Crystal  Symmetry  Functional  Static dielectric constant
Sr$_{3}$F$_{8}$  P2$_{1}$/c  ML-r²SCAN and r²SCAN+rVV10  10.3
MgInAlTe$_{2}$Se$_{2}$  P1  ML-r²SCAN and r²SCAN+rVV10  9.1